Surrogate-model predictions

When Pm-3m HfIr3(111) on P63/mmc Ti(10-11) is calculated with surrogate r2SCAN+rVV10, the work of separation is 5.51 J/m².
We ran surrogate r2SCAN+rVV10 on P2₁/m ZrTe₃(10-1) grown on Pm-3m NiAl(110) and found that its work of separation is 1.23 J/m².
We ran surrogate r2SCAN+rVV10 on Fd-3m ScNi₂(110) grown on R-3m TlErS₂(0001) (remark: this method failed a lab check: work of separation) and found that its work of separation is 1.38 J/m².
When P-3m1 SnSe₂(0001) grown on P4₂/mnm SnO₂(100) is calculated with surrogate r2SCAN+rVV10, the work of separation is 0.29 J/m².
We ran surrogate r2SCAN+rVV10 on P6₃/mmc Cr₂AlC(0001) grown on Fm-3m CaO(100) (remark: this method failed a lab check: work of separation) and found that its work of separation is 1.06 J/m².
When Fm-3m ThP(100) grown on P6₃/mmc NiSb(10-11) is calculated with surrogate r2SCAN+rVV10, the work of separation is 2.21 J/m².
When F-43m GaSb(111)B grown on R-3m Ca₂AsI(0001) is calculated with surrogate r2SCAN+rVV10, the work of separation is 0.27 J/m².
When I4/mcm Nb₅Si₃(101) grown on P6₃/mmc Ti₃Al(0001) is calculated with surrogate r2SCAN+rVV10, the work of separation is 4.19 J/m².
When Fm-3m ZrB₁₂(100) grown on F-43m BN(110) is calculated with surrogate r2SCAN+rVV10 (remark: this method failed a lab check: work of separation), the work of separation is 1.83 J/m².
We ran surrogate r2SCAN+rVV10 on Fd-3m LaNi₂(111) grown on P6₃/mmc Ti₂GaN(0001) and found that its work of separation is 2.96 J/m².
We ran surrogate r2SCAN+rVV10 on I4/mcm Nb₅Si₃(110) grown on P6₃/mmc Ti(10-10) and found that its work of separation is 5.06 J/m².
When P63/mmc Lu(10-10) on Cmcm ScSi(111) is calculated with surrogate r2SCAN+rVV10, the work of separation is 2.31 J/m².